Predictions of a model fitted to DFT for possibly hypothetical materials

## trigonal Cs₂Sm₄SnS₂O₇ (space group P3̄m1, #164)
ML-GW (G0W0 from r2SCAN) results
remark: 4f levels left out
estimated energy band gap: 4.20 eV

## monoclinic NaMoO₃F (space group P2₁/m, #11)
ML-hybrid DFT (HSE06) results
estimated energy band gap: 4.68 eV